# Output of a DFT surrogate for possibly hypothetical materials (not first-principles results)

When the Ag(100)/single-layer BiOI contact is calculated with ML-r²SCAN+rVV10, the unrelaxed separation energy per unit area is 0.50 J/m2. We ran ML-r²SCAN+rVV10 on the TiC(100)/single-layer HfSe2 contact and found that its unrelaxed separation energy per unit area is 0.48 J/m2.